crystal  space group  method  largest intraband plasma frequency [eV]
Ag2Te5  R-3m  ML-r²SCAN  6.62
Pd4AgCu3  Pmm2  ML-r²SCAN  5.78
La3CoSn  C2/m  ML-r²SCAN  2.33
orthorhombic Sr₂AgSn₂ intermetallic  Pmmn, no. 59  ML-r²SCAN  3.58
monoclinic Al₈Sn₂S (aluminum tin sulfide)  C2/m, no. 12  ML-r²SCAN  6.84
tetragonal La₂Rh₄AlP₃ (lanthanum rhodium aluminum phosphide)  P4̄m2, no. 115  ML-r²SCAN  3.65
Y2Rh4InGe3  P-4m2  ML-r²SCAN  4.34
hexagonal VPtP (vanadium platinum phosphide)  P6̄2m, no. 189  ML-r²SCAN  2.10